ML-r²SCAN on a learned potential's paths gives Rb migration by the interstitial mechanism in Rb2UO4 (I4/mmm) (charge: 1, path: the easiest) a diffusion energy barrier of 0.3 eV.
ML-r²SCAN on a learned potential's paths gives Al vacancy hopping in Ti2AlN (P63/mmc, hexagonal) (path: the easiest) a diffusion energy barrier of 0.9 eV.
ML-HSE06 on a learned potential's paths predicts that In vacancy hopping in ordered In0.75Ga0.25As (P-43m, cubic) (ion charge: 3, path: the easiest) has a diffusion energy barrier of 1.6 eV.
ML-HSE06 on a learned potential's paths predicts that Ba migration by the interstitial mechanism in Ba3Ca3Cd2Se8 (P-1) (charge: 2, path: the easiest) has a diffusion energy barrier of 0.8 eV.
ML-r²SCAN+U on a learned potential's paths predicts that Sc_i diffusion in Mo2Sc2O7 (Fd-3m, cubic) (ion charge: 3, path: the easiest) has a diffusion energy barrier of 1.4 eV.
ML-r²SCAN+rVV10 on a learned potential's paths predicts that Sr vacancy hopping in antiperovskite Sr3GeO (Pnma, orthorhombic) (ion charge: 2, path: the easiest) has a diffusion energy barrier of 0.5 eV.
ML-r²SCAN on a learned potential's paths gives O migration by the vacancy mechanism in ZrO2 (Fm-3m) (charge: -2, path: the easiest) a diffusion energy barrier of 0.7 eV.
ML-r²SCAN on a learned potential's paths gives Sr_i diffusion in Sr3Si2 (P4/mbm, tetragonal) (path: the easiest) a diffusion energy barrier of 0.1 eV.